Ir6Ti6C (ML-estimated Debye temperature: 375 kelvins)
We take the ML-estimated Debye temperature of Li2BaZn2Si2 to be 356 kelvin.
yeah Sr3NiGaO6 has an ML-estimated characteristic Debye temperature of 405 kelvin
entry: P6/mmm CoBi | ML-estimated Debye temperature | 201 K
Working with Mn0.43Fe1.72Ir5B2? Remember its ML-estimated Debye temperature θ_D is 293 K.
Re: ML-estimated Debye temperature of Dy3Pt20As6
It's 265 kelvin.
Specification: ML-estimated Debye temperature θ_D of TiV0.9Ge0.1, 293 kelvins
Pd2Bi    ML-estimated Debye temperature    200 kelvin